Note: every value here is a machine-learned estimate of the named method's result; none was calculated or measured. Some random noise has been added.

Next is an interstitial tantalum atom at the Ge(001) face beneath a layer of Ni₃Si (remark: an idealized interface), where ML-estimated r2SCAN meta-GGA puts the bulk-to-interface segregation energy at -3.8 eV.
For the W_i defect at the NbGe₂ (CrSi2 type)/Si(111) interface (remark: an idealized interface), the ML-estimated r2SCAN meta-GGA interfacial dopant segregation energy is -3.00 eV.
System: rock salt-type NbC(001) covered first with 6.0 atoms of oxygen per square nanometre and then with Mo(110) (remark: not checked against measurements); functional: ML-estimated r2SCAN meta-GGA; separation energy per unit area (after relaxation, impurity kept on the side that minimizes the energy): 0.7 J/m².
Turning to arsenic occupying one Si site at the boundary between Si(111) and a film of CuGa₂ (relaxed from COD 1524302) (remark: an idealized interface), the ML-estimated r2SCAN meta-GGA best-site segregation energy (interface minus semiconductor interior) amounts to -1.20 eV.
The ML-estimated HSE06 hybrid DFT complex binding energy (energy cost of separating the pair) for neutral defects for P on O's site next to Te on O's site in rutile TiO2 (P42/mnm) is 0.27 eV.
With exchange and correlation described by ML-estimated HSE06 hybrid DFT, the binding energy for neutral pair from neutral constituents (positive means attraction) for Al on N's site next to interstitial S in Si2N2O (Cmc21) is 4.4 eV.
The ML-estimated r2SCAN+rVV10 value of the separation energy per unit area (after relaxation, impurity kept on the side that minimizes the energy) for the In(101)/zircon-type ScPO₄(100) stack with phosphorus at a dose of 4.4e14 cm^-2 between the layers (remark: this method failed a lab check: a work of adhesion's change between two substrates) is 0.24 J/m².
At the ML-estimated r2SCAN meta-GGA level, the dopant segregation energy (best interface site relative to the semiconductor interior, negative if the interface is preferred) for an interstitial zirconium atom in the interfacial region of Hf (hcp)/Si(110) (remark: an idealized interface) is -2.42 eV.
For reference, the ML-estimated r2SCAN meta-GGA relaxed work of adhesion for Cd(0001) on Mo-terminated cubic perovskite-type SrMoO₃(001) with 6.4 atoms/nm² of fluorine between them (remark: not checked against measurements) is 0.11 J/m².
